ML-DFT (r2SCAN) gives InSnF7 (space group P2_1/c) an estimated band gap of 4.37 eV.
ML-DFT (r2SCAN) predicts that TaWC2 (space group P-6m2) has a plasma frequency of 5.22 eV.
ML-r2SCAN+rVV10 predicts that amorphous Mg0.92Si0.08O0.87N0.14 (remark: a learned potential made the glass) has a Young's modulus of 125 GPa.
ML-r2SCAN+rVV10 predicts that amorphous MgO–HfO2–K2O (55.3 mol% MgO, 38.3 mol% HfO2, 6.4 mol% K2O) (remark: a learned potential made the glass) has a Young's modulus of 112 GPa.
ML-r2SCAN+rVV10 gives GdYH2Br4 (space group P-6m2) a mean electron mass of 18.9 m_e.
ML-r2SCAN with hybrid band edges gives the GaP/a-Nb0.7Hf0.3O2.35 interface (remark: a learned potential made the glass; this method failed a lab check) an electron barrier of 0.30 eV.
ML-DFT (r2SCAN) predicts that InB2P8Ir (space group P2/m) has a shear modulus of 98 GPa.
an ML model of the study of a defect (r2SCAN, against HSE06's band edges) gives a N dopant on an O site (N_O) in Ag4(SO4)Te (space group P2_13) (remark: further charges may be stable) a defect's formation energy in mid-gap, under the growth that favours it of 3.41 eV.
ML-r2SCAN with HSE06 band edges gives Au2Ga on ZnTe(110) (remark: this method failed a lab check) an electron barrier of 1.22 eV.
ML-r2SCAN+rVV10 predicts that Ce(001) on Hf-ended HfB2(0001) (aluminium diboride structure) (remark: this method failed a lab check) has a work of separation of 3.10 J/m².
ML-r2SCAN and HSE06 predicts that SnH2F4 (space group Cc) has a static permittivity of 12.7.
ML-r2SCAN, without spin-orbit coupling, averaged at 300 K, over all directions predicts that CsKIn2Sb2 (space group C2/m) has a mean hole mass of 0.48 mₑ.